Approximate values from a learned model for real and hypothetical materials:

At the ML model of a dielectric-dependent hybrid + SOC level, the junction between CaSnO<sub>3</sub> and LaInO<sub>3</sub> on a (001) LaSc<sub>0.5</sub>In<sub>0.5</sub>O<sub>3</sub> substrate (remark: this method failed a lab check) shows a conduction band offset of LaInO<sub>3</sub> with respect to CaSnO<sub>3</sub> of 1.24 eV.

At the ML model of a dielectric-dependent hybrid + SOC level, the junction between KTaO<sub>3</sub> and Ag<sub>0.5</sub>Na<sub>0.5</sub>TaO<sub>3</sub> on a (001) KTaO<sub>3</sub> substrate (remark: this method failed a lab check) shows a conduction band offset of Na<sub>0.5</sub>Ag<sub>0.5</sub>TaO<sub>3</sub> with respect to KTaO<sub>3</sub> of 0.27 eV.

At the ML model of a dielectric-dependent hybrid + SOC level, β-AlIn0.5Ga0.5O3/β-Al0.5Ga1.5O3 on β-Ga2O3(010) (remark: this method failed a lab check) shows a conduction band offset of β-Al<sub>0.5</sub>Ga<sub>1.5</sub>O<sub>3</sub> with respect to β-AlIn<sub>0.5</sub>Ga<sub>0.5</sub>O<sub>3</sub> of 0.44 eV.

According to an ML model of a dielectric-dependent hybrid + SOC, β-In0.5Ga1.5O3/β-Al0.5In0.25Ga1.25O3 on β-Al0.25In0.25Ga1.5O3(−201) (remark: this method failed a lab check) has a conduction band offset of β-Al<sub>0.5</sub>In<sub>0.25</sub>Ga<sub>1.25</sub>O<sub>3</sub> with respect to β-In<sub>0.5</sub>Ga<sub>1.5</sub>O<sub>3</sub> of 0.39 eV.